# Approximate values from a learned model for known or invented materials

Within ML-r²SCAN, amorphous Zr53La24Y23 oxide (remark: a learned potential made the glass) is found to have a static dielectric constant of 23.1.
Within ML-r²SCAN, a-Ga–Sb–Te–Se (10 at.% Ga, 28 at.% Sb, 26 at.% Te and 36 at.% Se) (remark: a learned potential made the glass) is found to have a static dielectric constant of 30.5.
Within ML-r²SCAN, amorphous Ge40Sb27S33 (remark: a learned potential made the glass) is found to have a static dielectric constant of 24.9.
amorphous In86Sn9Mo5 oxide was studied in ML-r²SCAN (remark: a learned potential made the glass), where its static dielectric constant equals 16.8.